lanthanum orthoferrite (R3̄c, no. 167), Fe vacancy hopping, ion charge: 1, path: the easiest
functional: ML-HSE06 on a learned potential's paths
migration energy: 1.95 eV

Mg₂(TeO₃)Br₂ (Pccn, no. 56), Br vacancy hopping, ion charge: -1, path: the easiest
functional: ML-r²SCAN+rVV10 on a learned potential's paths
migration energy: 0.83 eV

Be3MoN4 (Pmn21), Be migration by the interstitial mechanism, charge: 2, path: the easiest
functional: ML-HSE06 on a learned potential's paths
migration energy: 0.87 eV

YFe₁₀Co₇Rh intermetallic (P2₁/m, no. 11), Y vacancy hopping, path: the easiest
functional: ML-r²SCAN on a learned potential's paths
migration energy: 2.06 eV

Ca₄RhPd₂ intermetallic (R3̄m, no. 166), migration of the Pd interstitial, path: the easiest
functional: ML-r²SCAN on a learned potential's paths
migration energy: 0.54 eV

Sn2GeS4 (P21/m), Sn migration by the vacancy mechanism, charge: 2, path: the easiest
functional: ML-HSE06 on a learned potential's paths
migration energy: 0.92 eV

magnesium bismuth oxide (Mg₃Bi₆O₁₁) (P3̄m1, no. 164), Mg vacancy hopping, ion charge: 2, path: the easiest
functional: ML-HSE06 on a learned potential's paths
migration energy: 1.94 eV

TiBi intermetallic (I4₁md, no. 109), migration of the Bi interstitial, path: the easiest
functional: ML-r²SCAN on a learned potential's paths
migration energy: 0.18 eV